# ML estimates (not first-principles results)

At the ML-r²SCAN+U level, Ba2AlPaO6 in P-1, no. 2 shows an effective mass of electrons of 28 mₑ.

At the ML-r2SCAN level, CsTa2O5F in P41212, no. 92 shows an effective mass of electrons of 1.88 mₑ.

According to ML-r2SCAN, Y2NiPbO6 in P21/c, no. 14 has an effective mass of electrons of 0.75 mₑ.

According to ML-r2SCAN, AgMoO2(AsO4) in Pna21, no. 33 has an effective mass of electrons of 3.4 mₑ.

At the ML-r2SCAN level, Pd3V2O8 in Pbam, no. 55 shows an effective mass of electrons of 1.92 mₑ.

At the ML-r2SCAN level, AlAsSe3 in C2/m, no. 12 shows an effective mass of electrons of 0.35 mₑ.

At the ML-r²SCAN+rVV10 level, H26OsC22N10F16 in C2/c shows an effective mass of electrons of 17.8 mₑ.

According to ML-r2SCAN, BaCa5CO8 in P2/m, no. 10 has an effective mass of electrons of 0.88 mₑ.

At the ML-r2SCAN level, KNa5AlAs3 in P21/c, no. 14 shows an effective mass of electrons of 0.178 mₑ.

According to ML-r²SCAN+U, K5Te2O5 in C2/c, no. 15 has an effective mass of electrons of 5.4 mₑ.

At the ML-r²SCAN+rVV10 level, TlC4H6S4 in C2/m, no. 12 shows an effective mass of electrons of 1.15 mₑ.

At the ML-r2SCAN level, Ca3Nb4O12F2 in P-1 shows an effective mass of electrons of 1.92 mₑ.

At the ML-r²SCAN+U level, BaLaCoNbO6 in P-1, no. 2 shows an effective mass of electrons of 3.7 mₑ.

According to ML-r2SCAN, Ca6Ni3N5 in P42mc, no. 105 has an effective mass of electrons of 4.9 mₑ.

According to ML-r²SCAN+rVV10, ordered NaBr0.625Cl0.375 in R-3m, no. 166 has an effective mass of electrons of 0.36 mₑ.

At the ML-HSE06 with spin-orbit coupling where it matters, over all directions level, Mg2InAlO5 in P63/mmc, no. 194 shows an effective mass of electrons of 0.37 mₑ.

At the ML-r²SCAN+U level, NiIn2GeO6 in P-3c1, no. 165 shows an effective mass of electrons of 0.246 mₑ.

At the ML-r²SCAN+rVV10 level, rubidium platinocyanide (Rb2Pt(CN)4) in P31m, no. 157 shows an effective mass of electrons of 0.93 mₑ.

At the ML-r2SCAN level, AcMgReO6 in P312, no. 149 shows an effective mass of electrons of 1.31 mₑ.

At the ML-r2SCAN level, LuSi12H12 in C2/c, no. 15 shows an effective mass of electrons of 0.69 mₑ.

According to ML-r²SCAN+rVV10, CsK2AgBr4 in Cmcm has an effective mass of electrons of 0.42 mₑ.

According to ML-r2SCAN, CaLa2MoO6 in P21/c, no. 14 has an effective mass of electrons of 7.4 mₑ.

According to ML-r²SCAN+U, PtTiSF6 in C2, no. 5 has an effective mass of electrons of 4.7 mₑ.

At the ML-r2SCAN level, Ta3NbV8O30 in P-1, no. 2 shows an effective mass of electrons of 1.16 mₑ.